Machine-learning estimates, not calculations

Q: What does estimated r2SCAN+rVV10 give for Fm-3m Ni(111) on Fm-3m Pd(110)?
A: The work of separation is 3.5 J/m².

Task: estimate the estimated r2SCAN+rVV10 result for tungsten carbide (11-20) on a bismuth oxyiodide (001) substrate (remark: this method failed a lab check: work of separation).
Answer: work of separation 0.7 J/m²

Q: What does estimated r2SCAN+rVV10 give for Pd₂₀Te₇(01-12) on a K₂HgO₂(001) substrate (remark: this method failed a lab check: work of separation)?
A: The work of separation is 0.5 J/m².

Task: estimate the estimated r2SCAN+rVV10 result for tantalum hemicarbide (01-11) on a PtGeSe(010) substrate (remark: this method failed a lab check: work of separation).
Answer: work of separation 2 J/m²

Q: What does estimated r2SCAN+rVV10 give for the gold(111)/rhombohedral perovskite-structured lanthanum aluminate (10−10) interface (remark: this method failed a lab check: a work of adhesion's change between two substrates)?
A: The work of separation is 0.7 J/m².

Task: estimate the estimated r2SCAN+rVV10 result for tungsten carbide (11-20) on a KErTe₂(11-20) substrate (remark: this method failed a lab check: work of separation).
Answer: work of separation 1.6 J/m²

Task: estimate the estimated r2SCAN+rVV10 result for Pt₃Si(110) on an Y₂BiO₂(001) substrate.
Answer: work of separation 3.6 J/m²

Task: estimate the estimated r2SCAN+rVV10 result for Cu₃Sn(100) on a lithium peroxide (0001) substrate (remark: this method failed a lab check: work of separation).
Answer: work of separation 1 J/m²

Q: What does estimated r2SCAN+rVV10 give for yttrium tetraboride (001) on a nickel monosilicide (001) substrate?
A: The work of separation is 3 J/m².

Q: What does estimated r2SCAN+rVV10 give for I4/mmm VNi3(112) on P-6m2 MoC(11-20)?
A: The work of separation is 4.9 J/m².

Q: What does estimated r2SCAN+rVV10 give for tetrapalladium sulfide (001) on a tin monoxide (001) substrate (remark: this method failed a lab check: work of separation)?
A: The work of separation is 2.1 J/m².

Task: estimate the estimated r2SCAN+rVV10 result for boron arsenide (110) on a thallium indium ditelluride (100) substrate.
Answer: work of separation 0.4 J/m²

Task: estimate the estimated r2SCAN+rVV10 result for C2/m NbAs2(20-1) on P4/mbm Nb3B2(111).
Answer: work of separation 3.9 J/m²

Task: estimate the estimated r2SCAN+rVV10 result for Hf₅Si₃(10-11) on a rubidium selenide (110) substrate (remark: this method failed a lab check: work of separation).
Answer: work of separation 1 J/m²

Task: estimate the estimated r2SCAN+rVV10 result for boron phosphide (110) on a copper germanium selenide (010) substrate.
Answer: work of separation 1.3 J/m²

Q: What does estimated r2SCAN+rVV10 give for vanadium(110) on a wurtzite copper(I) iodide (11-20) substrate (remark: this method failed a lab check: work of separation)?
A: The work of separation is 1.8 J/m².

Q: What does estimated r2SCAN+rVV10 give for Fm-3m TiC(100) on P63/mmc Ti3AlC2(0001)?
A: The work of separation is 4.1 J/m².

Q: What does estimated r2SCAN+rVV10 give for aluminum(100) on a niobium monoboride (111) substrate?
A: The work of separation is 3.6 J/m².

Task: estimate the estimated r2SCAN+rVV10 result for indium fluoride (0001) on a potassium antimonide (0001) substrate.
Answer: work of separation 1.3 J/m²

Q: What does estimated r2SCAN+rVV10 give for platinum(100) on a dititanium oxide (10-10) substrate?
A: The work of separation is 6.5 J/m².

Task: estimate the estimated r2SCAN+rVV10 result for gallium phosphide (110) on a gadolinium scandate (100) substrate.
Answer: work of separation 1.5 J/m²

Task: estimate the estimated r2SCAN+rVV10 result for YMg(110) on a MgSe₂(110) substrate (remark: this method failed a lab check: work of separation).
Answer: work of separation 2.9 J/m²

Task: estimate the estimated r2SCAN+rVV10 result for titanium(III) oxide (01-12) on a nickel(110) substrate.
Answer: work of separation 3.2 J/m²

Q: What does estimated r2SCAN+rVV10 give for ZrRu(110) on a Mo₃B₂(100) substrate?
A: The work of separation is 4.6 J/m².

Task: estimate the estimated r2SCAN+rVV10 result for tantalum(110) on a bismuth dioxide (100) substrate (remark: this method failed a lab check: work of separation).
Answer: work of separation 5 J/m²

Q: What does estimated r2SCAN+rVV10 give for Sb₂Te(0001) on a FeNi₃(111) substrate?
A: The work of separation is 1.8 J/m².

Task: estimate the estimated r2SCAN+rVV10 result for monoclinic zirconia(110) on a Rb₂HgO₂(101) substrate.
Answer: work of separation 1.1 J/m²

Task: estimate the estimated r2SCAN+rVV10 result for P63/mmc AuSn(10-11) on R-3m NaTlO2(10-14) (remark: this method failed a lab check: work of separation).
Answer: work of separation 1.1 J/m²

Q: What does estimated r2SCAN+rVV10 give for cadmium cyanamide (01-12) on a Sb₂AsS₂(20-1) substrate?
A: The work of separation is 0.4 J/m².

Q: What does estimated r2SCAN+rVV10 give for Ti₃InN(110) on a tin(100) substrate?
A: The work of separation is 3.1 J/m².

Q: What does estimated r2SCAN+rVV10 give for magnesium dititanate (110) on an AlGaN₂(100) [wurtzite (11-20)] substrate?
A: The work of separation is 2.2 J/m².

Task: estimate the estimated r2SCAN+rVV10 result for Zr₅Ge₃(0001) on a diiron boride (101) substrate.
Answer: work of separation 3.4 J/m²